{"compound": "R-3m KNdTe2(10-11) on I-4 Cu2ZnSnS4(100)", "method": "ML-r2SCAN+rVV10 with HSE06 band edges", "remark": "4f levels left out", "valence offset (film less substrate) [eV]": 0.3}
{"compound": "Al2Rh4SbZr", "space_group": "P4/mmm", "method": "ML-r2SCAN", "energy of formation [eV/atom]": -0.8}
{"compound": "gold(001) on a lanthanum scandate (100) (orthorhombic perovskite structure) substrate", "method": "ML-r2SCAN+rVV10 with HSE06 band edges", "electron barrier [eV]": 3.1}
{"compound": "Nb2O5", "space_group": "C2/m", "system": "W on Nb's site, in the growth that favours it most", "method": "ML-r2SCAN with HSE06 band edges", "remark": "further charges may be stable", "formation energy with Fermi level in mid gap [eV]": -1.0}
{"compound": "CoInMo2O8", "space_group": "P2/c", "system": "(010) surface", "method": "ML-r2SCAN", "ionization energy [eV]": 5.2}
{"compound": "Ca5Au2/beryllium telluride (001) stack", "method": "ML-r2SCAN", "interface energy [J/m²]": -1.5}
{"compound": "Ca5Ga6", "space_group": "Cmmm", "system": "Ga interstitial migration, path: the easiest", "method": "ML-r2SCAN on a learned potential's paths", "migration barrier [eV]": 0.6}
{"compound": "Ni3O5Ti", "space_group": "R-3m", "method": "ML-r2SCAN", "mean linear thermal expansion at 300 K [ppm/K]": 8}
{"compound": "amorphous Tb0.7Al0.3O0.91N0.39 on SiGe3", "method": "ML-r2SCAN with hybrid band edges", "remark": "a learned potential made the glass; this method failed a lab check; 4f levels left out", "electron barrier [eV]": 1.8}
{"compound": "AlO", "space_group": "P42/m", "system": "temperature: 300", "method": "ML-r2SCAN", "mean lattice thermal conductivity with one isotope of each element at 300 K by the Boltzmann equation in r2SCAN [W/(m K)]": 37}
{"compound": "amorphous Zr39Si25B18Mn18 oxide", "method": "ML-r2SCAN+rVV10", "remark": "a learned potential made the glass", "Young's modulus [GPa]": 77}
{"compound": "H4NO2Sb", "space_group": "P21/c", "system": "(010) face, from the bulk band edges", "method": "ML-HSE06", "ionization energy [eV]": 5.6}
{"compound": "MnTe2Tl", "space_group": "I-4m2", "method": "ML-r2SCAN", "shear modulus [GPa]": 9}
{"compound": "palladium monogermanide/β-Ga2O3(100) stack", "method": "ML-r2SCAN", "interface energy [J/m²]": 1.7}
{"compound": "MoO6Ra2Sr", "space_group": "R-3", "method": "ML-r2SCAN", "static permittivity": 32}
{"compound": "CsRbZrTe3", "space_group": "Pbcm", "system": "Rb migration by the interstitial mechanism, charge: 1, path: the easiest", "method": "ML-HSE06 on a learned potential's paths", "migration barrier [eV]": 0.2}
{"compound": "melt-quenched amorphous silicon aluminum yttrium oxynitride (Al/(Si+Al+Y) = 0.38, Y/(Si+Al+Y) = 0.06, N/(N+O) = 0.24)", "method": "ML-r2SCAN", "remark": "a learned potential made the glass", "predicted gap with tail states [eV]": 3.7}
{"compound": "InAlSb2", "space_group": "I-42d", "system": "Co on In's site", "method": "ML-r2SCAN+rVV10 with HSE06 band edges", "remark": "further charges may be stable", "transition level above valence band (0/-1) [eV]": 0.1}
{"compound": "AgAuHf2", "space_group": "P4mm", "system": "(110) face", "method": "ML-r2SCAN", "work function [eV]": 4.3}
{"compound": "Mg2HgZnS4", "space_group": "I-42m", "system": "Sc on Mg's site, in the growth that favours it most", "method": "ML-r2SCAN with HSE06 band edges", "remark": "further charges may be stable", "formation energy with Fermi level in mid gap [eV]": 0.6}
{"compound": "AgCd2AlO4", "space_group": "I-42m", "system": "N on O's site", "method": "ML-HSE06", "remark": "further charges may be stable", "transition level above valence band (+1/0) [eV]": 0.2}
{"compound": "Pd4Sb", "space_group": "I4/m", "system": "(130) surface", "method": "ML-r2SCAN", "surface energy [J/m2]": 1.3}
{"compound": "As4In2MgSn", "space_group": "I-42m", "system": "Li at the Mg position (Li_Mg)", "method": "ML-r2SCAN+rVV10 with HSE06 band edges", "remark": "further charges may be stable", "transition level above valence band (0/-1) [eV]": 0.0}
{"compound": "BeAlH5", "space_group": "P21", "system": "(101) surface", "method": "ML-r2SCAN", "ionization energy [eV]": 6.9}
{"compound": "ClFe3HPoS4", "space_group": "Amm2", "method": "ML-r2SCAN", "mean electron mass [m_e]": 3}
{"compound": "a-SiO2/a-HfO2 (oxide layer: 75% Ta + 25% Mg)", "method": "ML-r2SCAN", "remark": "a learned potential made the glass; this method failed a lab check; the HfO2 is largely crystalline", "threshold shift [V]": -0.16}
{"compound": "ML MoSSe (Se side down) on a rhodium ditelluride electrode", "method": "ML-r2SCAN+rVV10", "unrelaxed work of separation [J/m²]": 0.3}
{"compound": "Zr7SiAsC4", "space_group": "P63/mmc", "system": "neutral Si vacancy, Si-rich", "method": "ML-r2SCAN", "defect formation energy [eV]": 1.6}
{"compound": "WCuP", "space_group": "Pnma", "method": "ML-r2SCAN", "phonon-limited resistivity at 300 K [μΩ cm]": 46}
{"compound": "R-3m Ge4As2Te7(0001) on P21/c Ba2TiO4(001)", "method": "ML-r2SCAN+rVV10 with HSE06 band edges", "valence offset (film less substrate) [eV]": 1.4}
{"compound": "Cr2Na2O7", "space_group": "P-1", "system": "O vacancy (V_O)", "method": "ML-HSE06", "remark": "further charges may be stable", "transition level above valence band (+1/0) [eV]": 3.2}
{"compound": "Ba6P2Rh", "space_group": "Cmce", "system": "(101) face", "method": "ML-r2SCAN+rVV10", "work function [eV]": 2.3}